Learned estimates of DFT results for real and hypothetical materials:

When Al2O3 covered by crystalline Ti3Ag is calculated with ML-r2SCAN meta-GGA (remark: a learned potential made the glass; this method failed a lab check), the effective work function is 3.75 eV.

We ran ML-r2SCAN meta-GGA on ZrO2 covered by LaAg (remark: a learned potential made the glass; this method failed a lab check) and found that its effective work function is 3.59 eV.

We ran ML-r2SCAN meta-GGA on CaSc on amorphous SiO2 (remark: a learned potential made the glass; this method failed a lab check) and found that its effective work function is 2.97 eV.

We ran ML-r2SCAN meta-GGA on ZrO2 covered by Be3La (remark: a learned potential made the glass; this method failed a lab check) and found that its effective work function is 3.57 eV.

We ran ML-r2SCAN meta-GGA on ZrO2 covered by crystalline Ag3V, interfacial oxygen 4.5 nm⁻² (remark: a learned potential made the glass; this method failed a lab check) and found that its effective work function is 4.62 eV.

When Al2O3 covered by Ag3Pt is calculated with ML-r2SCAN meta-GGA (remark: a learned potential made the glass; this method failed a lab check), the effective work function is 4.34 eV.

When Ba3Ni on amorphous ZrO2 with 4.5 O/nm² between them is calculated with ML-r2SCAN meta-GGA (remark: a learned potential made the glass; this method failed a lab check), the effective work function is 3.44 eV.

We ran ML-r2SCAN meta-GGA on HfSiO4 covered by crystalline W3TiN4 (remark: a learned potential made the glass; this method failed a lab check) and found that its effective work function is 5.05 eV.

When HfO2 covered by TiZn, interfacial oxygen 2 nm⁻² is calculated with ML-r2SCAN meta-GGA (remark: a learned potential made the glass; this method failed a lab check), the effective work function is 3.78 eV.

When HfSiO4 covered by crystalline Mo3WC4 is calculated with ML-r2SCAN meta-GGA (remark: a learned potential made the glass; this method failed a lab check), the effective work function is 4.58 eV.

When ZrO2 covered by Pb3Pd, interfacial oxygen 7 nm⁻² is calculated with ML-r2SCAN meta-GGA (remark: a learned potential made the glass; this method failed a lab check), the effective work function is 4.97 eV.

When crystalline MoCoC2 on amorphous ZrO2 is calculated with ML-r2SCAN meta-GGA (remark: a learned potential made the glass; this method failed a lab check), the effective work function is 4.33 eV.